Machine-learning estimates, not calculations

Compound, Theory, Remark, Result
LaRhO3(100) on Sn2S3(101), surrogate r²SCAN+rVV10, -, work of interfacial separation 0.86 J/m^2
Fm-3m Cu(111) on I4/mcm Mo5Ge3(100), surrogate r²SCAN+rVV10, -, work of interfacial separation 2.4 J/m^2
B6O(01-12) on SrCu2O2(100), surrogate r²SCAN+rVV10, -, work of interfacial separation 2.52 J/m^2
Ir2P(111) on TmIn3(100), surrogate r²SCAN+rVV10, -, work of interfacial separation 3.1 J/m^2
Ru(0001) on YF3(111), surrogate r²SCAN+rVV10, this method failed a lab check: a work of adhesion's change between two substrates, work of separation (WoS) 0.71 J/m^2
P4/nmm Ta2Se(001) on I4/m Ta4N5(001), surrogate r²SCAN+rVV10, -, work of interfacial separation 1.07 J/m^2
P63/mmc Ho(10-11) on Fm-3m YH2(110), surrogate r²SCAN+rVV10, -, work of interfacial separation 1.97 J/m^2
TbVO4(100) on AgI(110), surrogate r²SCAN+rVV10, -, work of interfacial separation 0.45 J/m^2
ScSi(111) on Au(110), surrogate r²SCAN+rVV10, -, work of interfacial separation 2.54 J/m^2
MgAg(100) on ScAl3(110), surrogate r²SCAN+rVV10, -, work of interfacial separation 2.12 J/m^2
ScVO4(101) on GaP(110), surrogate r²SCAN+rVV10, -, work of interfacial separation 0.57 J/m^2
CuPd(110) on Si-terminated Ti3SiC2(0001), surrogate r²SCAN+rVV10, "this method has passed no lab check, and failed one on pairs that react", work of separation (WoS) 4.07 J/m^2
Pm-3m LaSn3(110) on R-3m KYS2(10-14), surrogate r²SCAN+rVV10, this method failed a lab check: work of separation, work of interfacial separation 0.61 J/m^2
YF3(101) on Th3N4(0001), surrogate r²SCAN+rVV10, -, work of interfacial separation 1.22 J/m^2
Na(110) on Ba2Nb5O9(001), surrogate r²SCAN+rVV10, -, work of interfacial separation 0.99 J/m^2
cubic PbTiO3(100) on CuCl(110), surrogate r²SCAN+rVV10, -, work of interfacial separation 0.43 J/m^2
Zr3Al3C5(0001) on Pt(111), surrogate r²SCAN+rVV10, -, work of interfacial separation 4.44 J/m^2
Fd-3m LaRh2(100) on P42/mnm IrO2(100), surrogate r²SCAN+rVV10, -, work of interfacial separation 4.35 J/m^2
Pnma Bi2S3(100) on Pnma LaScO3(001), surrogate r²SCAN+rVV10, -, work of interfacial separation 0.74 J/m^2
LaCd(100) on Co2MnSi(111), surrogate r²SCAN+rVV10, -, work of interfacial separation 3.43 J/m^2
Pd3Te2(110) on Au(111), surrogate r²SCAN+rVV10, -, work of interfacial separation 1.77 J/m^2
P6222 NbGe2(0001) on R-3m Cs2O(0001), surrogate r²SCAN+rVV10, this method failed a lab check: work of separation, work of interfacial separation 0.48 J/m^2
hexagonal NbN(10-10) on Ag2BaGeS4(110), surrogate r²SCAN+rVV10, this method failed a lab check: work of separation, work of interfacial separation 0.7 J/m^2
Co2Al9(001) on NaCl(100), surrogate r²SCAN+rVV10, this method failed a lab check: work of separation, work of interfacial separation 0.34 J/m^2